Predictions of a model fitted to DFT (not first-principles results)

| Formula | Symmetry | Theory | Remark | Highest-frequency Γ mode without LO–TO splitting [cm^-1] |
|---|---|---|---|---|
| Sr3Ca5Te8 | R-3m | ML-r²SCAN+rVV10 | without LO-TO splitting | 204 |
| rhombohedral Ba8Hf3Si5O24 | R-3m | ML-DFT (r2SCAN) | without LO-TO splitting | 1017 |
| Na2SrCl4 | Cmc21 | ML-r²SCAN+rVV10 | without LO-TO splitting | 248 |
| tetragonal CsCl2F | P4/mmm | ML-r²SCAN+rVV10 | without LO-TO splitting | 372 |
| orthorhombic PdGaP | Pnma | ML-DFT (r2SCAN) | without LO-TO splitting | 359 |
| Rb3(SeO4)F | I4/mcm | ML-DFT (r2SCAN) | without LO-TO splitting | 855 |
| orthorhombic Ba28Mg2CdGe7Te38 | Pmmm | ML-r²SCAN+rVV10 | without LO-TO splitting | 202 |
| monoclinic Nd2CoPtO6 | P21/c | ML-r²SCAN+U | without LO-TO splitting | 627 |
| cubic LaAlO3 | Pm-3m | ML-DFT (r2SCAN) | without LO-TO splitting | 664 |
| hexagonal La2YCoF12 | P63/mcm | ML-DFT (r2SCAN) | without LO-TO splitting | 595 |
| monoclinic Y2Gd2Cu2TiO10 | P21/c | ML-r²SCAN+U | without LO-TO splitting | 717 |
| TiCuIn | F-43m | ML-DFT (r2SCAN) | without LO-TO splitting | 226 |